Provenance: each value below was estimated by a machine-learned model emulating the named method, and none was calculated or measured. Some random noise has been added.

We consider an extra H atom between lattice sites and Y at a site normally held by Si on neighbouring sites in SiGe, for which the estimated HSE06 pairing energy (isolated neutral defects minus neutral pair, positive if bound) is about 2.23 eV.
For the interface between Mo(110) and Mo-ended CuAl2-type Mo2B(001) containing an amount of H equivalent to 0.11 ML (remark: not checked against measurements), we find the estimated r2SCAN relaxed work of separation to be 4.86 J/m².
In the estimated r2SCAN description of Au on Ge(001) with the Bi_Ge substitutional defect at the interface (remark: an idealized interface), the dopant segregation energy (best interface site relative to the semiconductor interior, negative if the interface is preferred) is -1.09 eV.
The entry for an overlayer of Cu(001) on fluorite-type CaF2(111) with O at 7.9 atoms per nm² at the buried interface (remark: not checked against measurements) records the estimated r2SCAN relaxed work of adhesion as about 0.4 J/m2.
Estimated HSE06 | a single Pd interstitial paired with Y substituting for Ga at nearest-neighbour distance in GaSb | pair binding strength (energy by which the neutral pair lies below its separate neutral constituents) | 1.7 eV
Estimated best-site segregation energy for interstitial Ag at the Si(001) face beneath a layer of PdGe (remark: an idealized interface) (estimated r2SCAN): -2.25 eV.
